# Learned estimates of DFT results for possibly hypothetical materials (not first-principles results)

1. Mg4Zn6In2Se5O8 (I-4m2): ML-r2SCAN meta-GGA mean lattice thermal conductivity with one isotope of each element at 300 K by the Boltzmann equation in r2SCAN 10 W/(m K)
2. cubic LaBa3Sb3 (P213, cubic): ML-HSEsol static dielectric constant 23
3. In3AlS2 (P63/mmc), neutral S vacancy, S-rich: ML-r2SCAN meta-GGA formation energy 2.5 eV
4. In0.8125Al0.125Ga0.0625As/In0.75Ga0.25As0.0625P0.9375 heterojunction grown on InP(001): ML-HSE06+SOC (remark: this method failed a lab check) hole barrier from the first layer into the second 0.4 eV
5. IrTl gate on a-HfO2: ML-r2SCAN meta-GGA (remark: a learned potential made the glass; this method failed a lab check) effective work function 4.0 eV
6. (110)-oriented monoclinic Zn4Cs7 surface (C2/m, monoclinic): ML-DFT (PBEsol) work function 1.9 eV
7. triclinic Ce2H3ICl12 (P-1, triclinic): ML-r2SCAN+rVV10 hole mass 8 m_e
8. Ba2YScTe5 (Cmc21): ML-r2SCAN+rVV10 shear modulus 20 GPa
9. cubic Pt4MoCr3Zn4Mn4 (F-43m, cubic): ML-r2SCAN meta-GGA plasma frequency 2.5 eV
10. trigonal TiO7N2 (P31, trigonal): ML-HSE06 hybrid DFT estimated band gap 4.0 eV
11. LiGe2N3 (Cmc21), (111) surface: ML-r2SCAN meta-GGA ionization potential 5.5 eV
12. hexagonal CNi6Ge4 (P-6m2, hexagonal): ML-r2SCAN meta-GGA bulk modulus 182 GPa
13. rhombohedral CoF3 (R-3c, rhombohedral), cobalt self-interstitial: ML-HSE06 hybrid DFT (remark: further charges may be stable) transition level above valence band (+1/0) 3.9 eV
14. orthorhombic TaY3O4 (Cmmm, orthorhombic): ML-r2SCAN+rVV10 formation energy -3.0 eV per atom
15. ScCu on BP(110): ML-r2SCAN meta-GGA interface energy -0.3 J/m²
16. CsAgUTe3 (Cmcm): ML-r2SCAN+rVV10 formation energy -1.0 eV per atom